Estimated by a model fitted to DFT

Formula, Method, Remark, Work of separation (WoS) [J/m^2]
YB₁₂ (100) deposited on BiOF (001), estimated r2SCAN+rVV10, this method failed a lab check: work of separation, 0.97
R-3m Bi4Se3(0001) on Pnma GeS(001), estimated r2SCAN+rVV10, this method failed a lab check: work of separation, 0.29
Au (110) deposited on YH₂ (110), estimated r2SCAN+rVV10, -, 2.42
ZnAl₂Se₄ (001) deposited on Ba₂NF (10-14), estimated r2SCAN+rVV10, -, 1.57